{"formula": "SrLa2CrO5", "sg": "Immm, No. 71", "xc": "ML-r2SCAN", "reflectance at a wavelength of 633 nm [%]": 15}
{"formula": "K2PtV2O8", "sg": "R-3m, No. 166", "xc": "ML-r2SCAN", "predicted dE_g/d ln V [eV]": -0.6}
{"formula": "K3Y2VTe8", "sg": "C2/m", "xc": "ML-r2SCAN+rVV10", "E_coh per atom [eV/atom]": 3.7}
{"formula": "Ta2SiNi2IrPt6", "sg": "R-3m, No. 166", "xc": "ML-r2SCAN", "unscreened Drude plasma energy [eV]": 2.8}